Machine-learning estimates, not calculations

ML-predicted HSE06 hybrid DFT gives a vacancy of N next to interstitial Na in beta-Si3N4 (P63/m) a binding energy of the complex for neutral defects (energy released on pairing) of 4.2 eV.

ML-HSE06 hybrid DFT predicts that sodium substituting for zinc complexed with iron substituting for zinc in sphalerite ZnTe has a binding energy of the complex for neutral defects (energy released on pairing) of 0.5 eV.

ML-predicted HSE06 hybrid DFT gives a sulfur vacancy complexed with zirconium substituting for zinc in zinc-blende ZnS a binding energy of the complex for Zr_Zn^{+2} + V_S^{+2} → (Zr_Zn-V_S)^{+4} (energy released on pairing) of -1.62 eV.

surrogate HSE06 hybrid DFT predicts that tantalum substituting for gallium complexed with fluorine substituting for oxygen in monoclinic InGaZnO4 (P2/m) (ordered alloy) has a binding energy of the complex for F_O^{+1} + Ta_Ga^{+2} → (F_O-Ta_Ga)^{+3} (energy released on pairing) of -0.74 eV.

estimated HSE06 hybrid DFT gives cobalt at an interstitial site complexed with aluminum at a substitutional site in diamond-cubic Ge (Fd-3m) a binding energy of the complex for Al_Ge^{-1} + Co_i^{+1} → (Al_Ge-Co_i)^{0} (energy released on pairing) of 0.5 eV.

estimated HSE06 hybrid DFT gives tantalum substituting for zirconium complexed with carbon substituting for oxygen in monoclinic ordered Hf0.5Zr0.5O2 (Pc) (ordered alloy) a binding energy of the complex for C_O^{+4} + Ta_Zr^{+1} → (C_O-Ta_Zr)^{+5} (energy released on pairing) of -0.36 eV.

surrogate HSE06 hybrid DFT gives Ag on Zr's site next to W on Zr's site in monoclinic ZrO2 (P21/c) a binding energy of the complex for neutral defects (energy released on pairing) of 4.95 eV.

ML-estimated HSE06 hybrid DFT predicts that niobium substituting for tungsten complexed with iron substituting for tungsten in 2H-WSe2 has a binding energy of the complex for n-type limit, EF = Ec (energy released on pairing) of -0.84 eV.

ML-HSE06 hybrid DFT gives tellurium substituting for oxygen complexed with strontium substituting for silicon in α-quartz SiO2 (P3_221) a binding energy of the complex for EF = Ev + Eg/2 (energy released on pairing) of 2.45 eV.

ML-predicted HSE06 hybrid DFT predicts that rhenium substituting for copper complexed with chlorine substituting for oxygen in cuprite Cu2O has a binding energy of the complex for Cl_O^{-1} + Re_Cu^{+1} → (Cl_O-Re_Cu)^{0} (energy released on pairing) of 1 eV.

surrogate HSE06 hybrid DFT predicts that nitrogen at an interstitial site complexed with palladium substituting for germanium in zinc-blende Si0.5Ge0.5 (ordered alloy) has a binding energy of the complex for p-type limit, EF = Ev (energy released on pairing) of 0.79 eV.

surrogate HSE06 hybrid DFT gives iron at an interstitial site complexed with gallium on the antimony site in zinc-blende GaSb a binding energy of the complex for Ga_Sb^{-1} + Fe_i^{+1} → (Ga_Sb-Fe_i)^{0} (energy released on pairing) of 0.83 eV.